# Approximate values from a learned model for materials that may not exist (not first-principles results)

| Compound | Symmetry | System | Theory | Result |
|---|---|---|---|---|
| Mg5Pd5Sb | P3m1 | - | ML-r²SCAN | interband ε_2 at 3 eV 9 |
| CaPtBi | F-43m | - | ML-r²SCAN | D_calc 10 g/cc |
| Sb2Te | P-3m1 | (0001) surface | ML-r²SCAN+rVV10 | isotropic part of the surface stress tensor (positive for tension) 0.3 N/m |
| TaIrPd4 | F-43m | - | ML-r²SCAN | largest sphere-integrated spin magnetic moment 0.4 μB |
| BaCuZn2 | Cmcm | - | ML-r²SCAN | speed of sound (longitudinal) 3.4 km/s |
| La2PdSi | Amm2 | - | ML-r²SCAN | D(E_F) with spin-orbit interaction 0.47 per eV per atom |
| KLi2SbCl6 | R3 | - | ML-r²SCAN+rVV10 | atomic volume 25 Å3/atom |
| Ti5Mg3 | P6_3/mcm | - | ML-r²SCAN | Debye temperature θ_D from the average phonon frequency 385 K |